Estimated by a model fitted to DFT

{"compound": "Zr2InN (0001)/Ca (100) junction", "method": "ML-estimated r²SCAN+rVV10", "separation work [J/m^2]": 1.8}
{"compound": "ZnRh2O4 (110)/SrBiO3 (010) junction", "method": "ML-estimated r²SCAN+rVV10", "separation work [J/m^2]": 2.35}
{"compound": "Cu3NbSe4 (100)/LaSF (101) junction", "method": "ML-estimated r²SCAN+rVV10", "separation work [J/m^2]": 0.93}
{"compound": "Pm-3m PrCd(111) on Pm-3m MgAg(100)", "method": "ML-estimated r²SCAN+rVV10", "separation work [J/m^2]": 1.95}
{"compound": "CrB4 (100)/Ni2Si (101) junction", "method": "ML-estimated r²SCAN+rVV10", "separation work [J/m^2]": 4.53}
{"compound": "HoS (100)/Zr5Al3C (10-10) junction", "method": "ML-estimated r²SCAN+rVV10", "separation work [J/m^2]": 1.62}
{"compound": "baddeleyite-type HfO2 (111) covered by Cd (0001)", "method": "ML-estimated r²SCAN+rVV10", "remark": "this method failed a lab check: a work of adhesion's change between two substrates", "ideal work of separation (W_sep) [J/m^2]": 0.48}
{"compound": "Sr(001) on YPO4(100) (zircon structure)", "method": "ML-estimated r²SCAN+rVV10", "remark": "this method failed a lab check: a work of adhesion's change between two substrates", "ideal work of separation (W_sep) [J/m^2]": 0.76}